Values estimated by a neural network:

Task: estimate the ML-r2SCAN+rVV10 result for TmHf₃Te₂Ir₂ in No. 121.
Answer: formation enthalpy -0.96 eV/atom

Q: What does ML-HSE06 + spin-orbit coupling give for Ca4As2Te in I-42d?
A: The hole effective mass is 0.49 mₑ.